To the reader: each result here is what a machine-learned model estimates the named functional would give, not a calculation or measurement. Some random noise has been added.

Checked the ML-predicted r2SCAN+rVV10 relaxed separation energy per unit area for the In(101)/Sr-terminated SrMoO<sub>3</sub>(001) interface with carbon at a dose of 1.1e15 cm^-2 (remark: this method has passed no lab check, and failed one on pairs that react) and got about 0.5 J/m^2.
The table lists the ML-predicted DFT-r2SCAN relaxed separation work (lower of the values for leaving the impurity on the film or on the substrate) for B-terminated ScB<sub>2</sub>(0001) covered first with oxygen at an areal density of 3.5 nm^-2 and then with CoAl(110) (remark: not checked against measurements) as about 2.6 J/m^2.
Result for Pd(001) on Li<sub>3</sub>PO<sub>4</sub>(010) with manganese at a coverage of 0.83 ML trapped beneath the film (remark: this method failed a lab check: a work of adhesion's change between two substrates), ML-predicted r2SCAN+rVV10 level, impurity-modified work of separation: about 1.13 J/m^2.
Note on the Ca(001)/ScB<sub>2</sub>(10-11) boundary decorated with 11.9 atoms/nm² of carbon (remark: this method has passed no lab check, and failed one on pairs that react): relaxed adhesion energy (work per area to split the interface, minimized over which surface keeps the impurity) with ML-predicted r2SCAN+rVV10 is 1.66 J/m^2.
With the ML-predicted r2SCAN+rVV10 functional, the relaxed interfacial work of separation for Cr(110) on VC(001) with 13.0 atoms/nm² of chlorine trapped beneath the film (remark: this method has passed no lab check, and failed one on pairs that react) works out to about 0.51 J/m^2.
The short answer is that the ML-predicted r2SCAN+rVV10 interfacial work of separation (both surfaces relaxed, impurity retained by the one that binds it more strongly) for Ta(110) on YAlO<sub>3</sub>(100) with sulfur at a dose of 1.2e15 cm^-2 where the two meet (remark: this method failed a lab check: a work of adhesion's change between two substrates) is 0.8 J/m^2.
The ML-predicted r2SCAN+rVV10 value of the work of adhesion (energy per area to part the interface into relaxed surfaces, leaving the impurity where the energy is lower) for Ta(110) bonded to LiYF<sub>4</sub>(101) with 13.1 atoms/nm² of boron in between (remark: this method failed a lab check: a work of adhesion's change between two substrates) is 0.5 J/m^2.
The value we adopt for the ML-predicted DFT-r2SCAN relaxed separation energy per unit area of the Ag(001)/SrMoO<sub>3</sub>(110) boundary decorated with hydrogen at a dose of 1.1e15 cm^-2 (remark: not checked against measurements) is about 0.43 J/m^2.
Density functional theory with ML-predicted DFT-r2SCAN puts the relaxed work of adhesion for the interface between Au(001) and ZnF<sub>2</sub>(110) containing hydrogen at a dose of 1.4e15 cm^-2 (remark: not checked against measurements) at 0.04 J/m^2.
For Sc<sub>2</sub>O<sub>3</sub>(110) coated with NiAl(110), with manganese at a coverage of 3/4 ML at the boundary (remark: not checked against measurements), the impurity-modified work of separation at the ML-predicted DFT-r2SCAN level of theory is about 1.75 J/m^2.
The predicted relaxed work of separation (impurity left on the energetically preferred surface) for Cr(110) deposited over 13.3 phosphorus atoms per square nanometre on Pb-terminated PbTiO<sub>3</sub>(100) (remark: this method failed a lab check: a work of adhesion's change between two substrates), using ML-predicted r2SCAN+rVV10, is 0.5 J/m^2.
Going by ML-predicted r2SCAN+rVV10, the relaxed work of adhesion for the Rh(111)-on-α-silicon nitride-type Si<sub>3</sub>N<sub>4</sub>(0001) interface carrying an amount of oxygen equivalent to 1/3 ML (remark: this method failed its lab check) should be 1.75 J/m^2.
Using ML-predicted DFT-r2SCAN, we find that the film-substrate work of separation (including relaxation, with the impurity remaining on the surface where it is more stable) for Pd(001) bonded to C-terminated WC(0001) with hydrogen impurities at 5.7e14 cm⁻² in between (remark: not checked against measurements) is about 3.4 J/m^2.
The relaxed adhesion energy (work per area to split the interface, minimized over which surface keeps the impurity) obtained with ML-predicted r2SCAN+rVV10 for the Pb(001)/N-terminated Ti<sub>3</sub>AlN(001) interface with 13.4 atoms/nm² of boron (remark: this method has passed no lab check, and failed one on pairs that react) is about 1.5 J/m^2.
Method: ML-predicted r2SCAN+rVV10; property: film-substrate work of separation (including relaxation, with the impurity remaining on the surface where it is more stable); structure: ZrSiO<sub>4</sub>(101) covered first with 6.8 atoms/nm² of zirconium and then with Au(001) (remark: this method failed a lab check: a work of adhesion's change between two substrates); value: 2.36 J/m^2.
Result for the Sn(100)-on-β-silicon nitride-type Si<sub>3</sub>N<sub>4</sub>(0001) interface carrying 4.0 boron atoms per square nanometre (remark: this method failed its lab check), ML-predicted r2SCAN+rVV10 level, relaxed separation energy per unit area: 0.51 J/m^2.
